Surrogate-model predictions

With surrogate r2SCAN+rVV10, we obtain for LaMg(111) [Pm-3m] on a NbAu2(10-10) [P6/mmm] substrate an ideal work of separation of 3.7 J/m2.

Calculations on Nb3B2(100) [P4/mbm] on a LaCuO2(01-12) [R-3m] substrate with surrogate r2SCAN+rVV10 (remark: this method failed a lab check: work of separation) yield an ideal work of separation of 2.3 J/m2.